Surrogate-model predictions

ML-estimated r2SCAN+rVV10 run on ThRh3(100)/MoB2(10-11) junction finished: W_sep = 5.45 J m-2
ML-estimated r2SCAN+rVV10 run on PrScO3(100)/GdTaO4(001) junction finished: W_sep = 1.91 J m-2
ML-estimated r2SCAN+rVV10 run on Fd-3m La2Zr2O7(110) on F-43m ScNiBi(110) finished: W_sep = 0.82 J m-2
ML-estimated r2SCAN+rVV10 run on Ba3SnO(111)/Hf3Ge2(110) junction finished: W_sep = 2.19 J m-2
ML-estimated r2SCAN+rVV10 run on rock salt-structured ZrN(001)/Sc(0001) interface (remark: this method has passed no lab check, and failed one on pairs that react) finished: W_sep = 2.67 J m-2
ML-estimated r2SCAN+rVV10 run on YGa2(11-20)/BeTe(111)B junction (remark: this method failed a lab check: work of separation) finished: W_sep = 1.22 J m-2
ML-estimated r2SCAN+rVV10 run on I-42d CuInTe2(001) on Fm-3m SrSe(100) finished: W_sep = 0.34 J m-2
ML-estimated r2SCAN+rVV10 run on Pm-3m BaSnO3(110) on Pm-3m RbGeI3(110) finished: W_sep = 0.42 J m-2